Properties predicted by machine learning for real and hypothetical materials (not simulated directly):

Compound & Symmetry & System & Theory & Remark & Result \\
\hline
Ho3Au3Sn8 & P2/m & - & ML-r2SCAN meta-GGA & - & intraband plasma frequency 3.34 eV \\
Sr$_{3}$Ga$_{3}$Ge$_{2}$SbO$_{14}$ & P321 & vacancy on the Ga sublattice, at the chemical potential limit most favorable to the defect & ML-r2SCAN with HSE06 band edges & further charges may be stable & defect formation energy E^f for a mid-gap Fermi level 4.75 eV \\